According to ML-r2SCAN+rVV10, amorphous Si50La26Ba24 oxide (remark: a learned potential made the glass) has a Young's modulus (Y) of 62 GPa.
According to an ML model of a learned potential, (Y2O3)0.295(Sc2O3)0.256(SiO2)0.264(MgO)0.186 glass has a mass density of 4.1 g/cm³.